Estimates only: a machine-learned model predicted what each named method would give, and no value below is a calculation or measurement. Some random noise has been added.

[ML-r2SCAN+rVV10] The work of adhesion (energy per area to part the interface into relaxed surfaces, leaving the impurity where the energy is lower) for the Ru(0001)/Nb₂O₅(111) interface with a sheet density of 1.2e15 Cr atoms per cm² (remark: this method failed a lab check: a work of adhesion's change between two substrates) is 2.9 J/m2.
[ML-r2SCAN meta-GGA] The relaxed work of adhesion for Al(001)/β-gallia-type Ga₂O₃(010) with an amount of Zr equivalent to 1.25 ML between film and substrate (remark: not checked against measurements) is 2.7 J/m2.
The table lists the ML-r2SCAN meta-GGA work of separation for LiF(001) coated with Co(0001), with Cr at a dose of 7.9e14 cm^-2 at the boundary (remark: not checked against measurements) as about 0.7 J/m2.
For reference, the ML-r2SCAN+rVV10 relaxed separation work for Pd(111) bonded to tetragonal zirconia-type HfO₂(101) with Zr at a dose of 4.5e14 cm^-2 in between (remark: this method failed a lab check: a work of adhesion's change between two substrates) is 1.90 J/m2.
The ML-r2SCAN meta-GGA functional places the relaxed work of adhesion for the CuAu(101)/NaF(001) boundary decorated with 2.4 atoms/nm² of C (remark: not checked against measurements) at 0.1 J/m2.
The entry for an interface holding 2/3 ML of S between Au(001) and MoB₂(10-14) (remark: this method has passed no lab check, and failed one on pairs that react) records the ML-r2SCAN+rVV10 film-substrate work of separation (including relaxation, with the impurity remaining on the surface where it is more stable) as 0.5 J/m2.
The ML-r2SCAN+rVV10 number for the film-substrate work of separation (including relaxation, with the impurity remaining on the surface where it is more stable) of the NiAl(110)/Si-terminated CoSi(111) interface after the addition of a sheet density of 5.3e14 N atoms per cm² (remark: this method has passed no lab check, and failed one on pairs that react) is about 2.6 J/m2.
The ML-r2SCAN meta-GGA number for the relaxed adhesion energy (work per area to split the interface, minimized over which surface keeps the impurity) of an overlayer of K(110) on Ti-terminated Ti₂AlN(0001) with 1.50 ML of B at the buried interface (remark: not checked against measurements) is 1.3 J/m2.
Note that the ML-r2SCAN+rVV10 interfacial work of separation for the Pd(111)/baddeleyite-type ZrO₂(111) interface with 5.1e14 atoms/cm² of N (remark: this method failed a lab check: a work of adhesion's change between two substrates) is about 0.70 J/m2.
The ML-r2SCAN+rVV10 number for the relaxed interfacial work of separation of the Pb(111)/Zr-terminated Zr₂SnC(0001) boundary decorated with 3/4 ML of Ti (remark: this method has passed no lab check, and failed one on pairs that react) is about 2.99 J/m2.
When the Ru(0001)/Sr-terminated SrSnO₃(010) interface with 2.0 atoms of Mn per square nanometre (remark: this method failed a lab check: a work of adhesion's change between two substrates) is treated with ML-r2SCAN+rVV10, the work of separation is 1.8 J/m2.
If you need the relaxed work of separation (cost per unit area of detaching the film, with the impurity on the more favourable face) for the Pt₃Sn(111)/CaF₂(111) stack with Zr at a coverage of 1/3 ML between the layers (remark: this method failed a lab check: a work of adhesion's change between two substrates), ML-r2SCAN+rVV10 gives 1.1 J/m2.
The ML-r2SCAN+rVV10 functional places the relaxed adhesion energy (work per area to split the interface, minimized over which surface keeps the impurity) for the Sb(0001)/TiSi(210) interface after the addition of 1.78 ML of H (remark: this method has passed no lab check, and failed one on pairs that react) at 0.65 J/m2.
Density functional theory with ML-r2SCAN meta-GGA puts the relaxed work of adhesion for the NiAl(110)/MgF₂(110) junction incorporating 5.1 atoms of H per square nanometre (remark: not checked against measurements) at 0.04 J/m2.
The ML-r2SCAN meta-GGA work of separation (relaxed, with the impurity staying on whichever surface gives the lower energy) for Ag(111) on Ta₂O₅(100) with 7.5e14 O atoms per square centimetre where the two meet (remark: not checked against measurements) is about 0.45 J/m2.
Within ML-r2SCAN meta-GGA, the relaxed interfacial work of separation for the interface between Li(110) and B-terminated TiB₂(0001) containing 7.6e14 atoms/cm² of Al (remark: not checked against measurements) comes to 2.2 J/m2.
If ML-r2SCAN+rVV10 is used for Ag(111) on RuO₂(110) with Cl at 5.1 atoms per nm² between them (remark: this method has passed no lab check, and failed one on pairs that react), the resulting separation energy per unit area (after relaxation, impurity kept on the side that minimizes the energy) is 0.8 J/m2.
